Output of a DFT surrogate (not first-principles results)

Pd3Ag2Se4 (Fd-3m, No. 227)
functional: ML-r2SCAN+rVV10
predicted band gap: 0.00 eV